Estimates, from a fitted model

# ML-estimated thermal conductivity [W/(m K)]; ML-estimated volume modulus [GPa]
SnCoY, 2.85 92
C0.9O0.1 (P63/mmc), 34.1 69
RhGd3O6, 2.70 156